A machine-learned model estimated all of the following values to approximate the stated functional; they are not calculations or measurements. Some random noise has been added.

If ML-HSE06 is used for substitutional Bi on the Si site in the first coordination shell of Cu at a site normally held by Si in 4H-SiC (remark: all defects neutral), the resulting defect-defect binding energy is 2.9 eV.
The predicted relaxed separation energy per unit area for Ta(110)/rock salt-type MgO(001) with Cl at a coverage of 0.33 ML between film and substrate (remark: this method failed a lab check: a work of adhesion's change between two substrates), using ML-r2SCAN+rVV10, is 0.5 J/m2.
For a system consisting of Pb(001) on molybdenum disilicide-type WSi2(110) with 2.8e14 atoms/cm² of B between them (remark: not checked against measurements), the ML-r2SCAN relaxed work of separation (cost per unit area of detaching the film, with the impurity on the more favourable face) is 1.15 J/m2.
If you need the binding energy (separated minus paired, all defects neutral) for Si at a site normally held by N and Y occupying one Ga site side by side in wurtzite GaN, ML-HSE06 gives 0.21 eV.
Question: For the Co(0001)/TaN(110) (rock salt structure) interface with 1.3e15 H atoms per square centimetre (remark: not checked against measurements), what is the relaxed work of separation in ML-r2SCAN? Answer: 2.50 J/m2.
For reference, the ML-r2SCAN segregation energy (energy change on moving the dopant from inside the semiconductor to its most stable interface site) for the V4As3/Si(111) interface with the B-on-Si substitution (remark: an idealized interface) is about -0.3 eV.
Evaluating the relaxed adhesion energy (work per area to split the interface, minimized over which surface keeps the impurity) for the interface between Ta(110) and Ni2Si(100) (Co2Si structure) containing N at an areal density of 12.9 nm^-2 (remark: this method has passed no lab check, and failed one on pairs that react) with ML-r2SCAN+rVV10 gives 1.53 J/m2.
In the ML-r2SCAN+rVV10 description of the TiN(001)/TaN(001) (rock salt structure) boundary decorated with O impurities at 6.5e14 cm⁻² (remark: this method has passed no lab check, and failed one on pairs that react), the interfacial work of separation (both surfaces relaxed, impurity retained by the one that binds it more strongly) is 2.17 J/m2.
Here the sequential binding energy (energy with which the preformed neutral cluster holds one further neutral interstitial) for the Zr interstitial bound to a vacancy whose nearest neighbours include two S in silicon is given by ML-HSE06 as about 2.6 eV.
Note on F substituting for Ge directly beside Sn on the Ge sublattice in germanium: defect binding energy (pair and separate parts all uncharged, positive means bound) with ML-HSE06 is about 1.28 eV.
[ML-r2SCAN] The relaxed work of separation (impurity left on the energetically preferred surface) for the In(101)/B-ended Mo2B(001) (CuAl2 structure) interface with Mg at 8.2 atoms per nm² (remark: not checked against measurements) is about 1.6 J/m².
The ML-HSE06 value of the binding energy (separated minus paired, all defects neutral) for the 1NN complex of the Al_i defect with Sc on the Ge sublattice in SiGe (F-43m) is about 3.96 eV.
This section concerns one S atom in place of a host Si atom at an interface site in the Er5Si3/SiGe(001) stack (remark: an idealized interface), whose interface segregation energy in ML-r2SCAN is -4.7 eV.
For the N-on-Ge substitution and an interstitial Mn atom in adjacent positions in the SiGe, ordered as zinc blende (the real alloy is random) lattice, we find the ML-HSE06 pair binding energy (neutral charge states, negative if unbound) to be 1.8 eV.
Method: ML-r2SCAN; property: best-site segregation energy; structure: ZrGe2 on SiGe(001) with As on a host lattice site at the interface (remark: an idealized interface); value: -0.7 eV.
ML-HSE06 predicts the complex binding energy (sum of the two neutral formation energies minus that of the neutral pair) for Re substituting for Sr next to one H atom in an interstitial position in SrTiO3 to be 2.20 eV.
Going by ML-HSE06, the defect-pair binding energy for one Ag atom in an interstitial position and interstitial Zn in adjacent positions in the SiGe lattice (remark: all defects neutral) should be 0.9 eV.
System: an extra Au atom between lattice sites trapped at the V_In defect in zinc-blende InP; functional: ML-HSE06; pair binding strength (energy by which the neutral pair lies below its separate neutral constituents): 3.10 eV.
